We used a machine-learned model to estimate what the named method would give for every value below; these are not calculations or measurements. Some random noise has been added.

Here the dopant segregation energy for one Pt atom in an interstitial position at the ZrGa/Si(110) interface (remark: an idealized interface) is given by surrogate r2SCAN as -2.92 eV.
The separation energy per unit area (after relaxation, impurity kept on the side that minimizes the energy) that surrogate r2SCAN assigns to the interface between Bi(0001) and Mo-ended cubic perovskite-type SrMoO3(001) containing a sheet density of 6.4e14 Si atoms per cm² (remark: not checked against measurements) is about 0.5 J/m2.
The surrogate r2SCAN data give the bulk-to-interface transfer energy (dopant energy at the best interface site minus that in the semiconductor) for the Zn_Ge substitutional defect at the Ge(001) face beneath a layer of HfSi2 (C49) (remark: an idealized interface) as -1.2 eV.
For Si occupying one Ga site paired with H at a site normally held by Sb at nearest-neighbour distance in GaSb, the binding energy (separated minus paired, all defects neutral) expected from surrogate HSE06 is 0.79 eV.
As for the first-neighbour pair formed by an extra Zn atom between lattice sites and substitutional Pt on the Si site in SiGe, the association energy (energy released on pairing, with all species neutral) with surrogate HSE06 comes out at 2.3 eV.
What does surrogate HSE06 give for the binding energy (separated minus paired, all defects neutral) of the nearest-neighbour configuration of one Hf atom in an interstitial position and N substituting for Si in SiGe (F-43m)? 2.5 eV.
In the surrogate HSE06 description of one Ag atom in place of a host Si atom and substitutional P on the Ge site in adjacent positions in the SiGe lattice, the binding energy (energy released when two neutral defects form a neutral pair) is 1.70 eV.
The surrogate r2SCAN+rVV10 number for the relaxed interfacial work of separation of a film of Y(0001) on YF3(010) (β-YF3 structure) with N at an areal density of 11.7 nm^-2 at the interface (remark: this method failed a lab check: a work of adhesion's change between two substrates) is about 1.5 J/m².
The surrogate HSE06 value of the defect-pair binding energy (all species neutral, positive for attraction) for the nearest-neighbour configuration of a vacant Hf site and a single B atom replacing Zr in HfZrO4 is -0.3 eV.
Property: bulk-to-interface transfer energy (dopant energy at the best interface site minus that in the semiconductor); system: the HfRh/Si(001) interface with an interstitial Mn atom (remark: an idealized interface); surrogate r2SCAN value: -2.87 eV.
